Sb24P25Te37Se14 glass (at.%)
functional: ML-r2SCAN+rVV10
remark: a learned potential made the glass
formation energy per atom: 0.04 eV atom⁻¹

amorphous Si59Al21B20 oxynitride with 7% N
functional: ML-r2SCAN+rVV10
remark: a learned potential made the glass
formation energy per atom: -2.75 eV atom⁻¹

(MgO)0.99(La2O3)0.01 glass
functional: ML-r2SCAN+rVV10
remark: a learned potential made the glass
formation energy per atom: -2.82 eV atom⁻¹

Sb37Te25Se26S12 glass (at.%)
functional: ML-r2SCAN+rVV10
remark: a learned potential made the glass
formation energy per atom: -0.12 eV atom⁻¹

amorphous Hf58Nb24Si18 oxide
functional: ML-r2SCAN+rVV10
remark: a learned potential made the glass
formation energy per atom: -3.35 eV atom⁻¹

In4Te21S75 glass (at.%)
functional: ML-r2SCAN+rVV10
remark: a learned potential made the glass
formation energy per atom: 0.07 eV atom⁻¹

Zr0.57B0.43O1.233N0.368 glass
functional: ML-r2SCAN+rVV10
remark: a learned potential made the glass
formation energy per atom: -2.74 eV atom⁻¹

Co44Y15Si24B17 glass (at.%)
functional: ML-r2SCAN
remark: a learned potential made the glass
formation energy per atom: -0.32 eV atom⁻¹

Ga13Sb11Se76 glass (at.%)
functional: ML-r2SCAN+rVV10
remark: a learned potential made the glass
formation energy per atom: -0.20 eV atom⁻¹

B39Te28S33 glass (at.%)
functional: ML-r2SCAN+rVV10
remark: a learned potential made the glass
formation energy per atom: -0.24 eV atom⁻¹

non-crystalline Ti80Ni11Zr9 (at.%)
functional: ML-r2SCAN
remark: a learned potential made the glass
formation energy per atom: 0.02 eV atom⁻¹

amorphous Hf66Si34 oxynitride with 25% N
functional: ML-r2SCAN+rVV10
remark: a learned potential made the glass
formation energy per atom: -2.92 eV atom⁻¹

amorphous Fe78Co14Si8
functional: ML-r2SCAN
remark: a learned potential made the glass
formation energy per atom: 0.03 eV atom⁻¹

(Ta2O5)0.301(TiO2)0.324(Al2O3)0.169(GeO2)0.206 glass
functional: ML-r2SCAN+rVV10
remark: a learned potential made the glass
formation energy per atom: -2.93 eV atom⁻¹

non-crystalline Fe76B7C17 (at.%)
functional: ML-r2SCAN
remark: a learned potential made the glass
formation energy per atom: 0.17 eV atom⁻¹

(GeO2)0.675(Ta2O5)0.325 glass
functional: ML-r2SCAN+rVV10
remark: a learned potential made the glass
formation energy per atom: -2.40 eV atom⁻¹